| crystal | method | remark | electron Schottky barrier [eV] |
|---|---|---|---|
| Fm-3m LaSe(100) on P212121 BaSiO3(001) | ML-r2SCAN+rVV10 with HSE06 band edges | this method failed a lab check | 0.84 |
| film of VRh₃ (111) on Bi₂O₂Te (103) | ML-r2SCAN+rVV10 with HSE06 band edges | this method failed a lab check | -0.41 |